| compound | symmetry | functional | interband ε2 (0.75 eV) |
|---|---|---|---|
| Sc6Zn3Al | P21/m | ML-r²SCAN | 39.7 |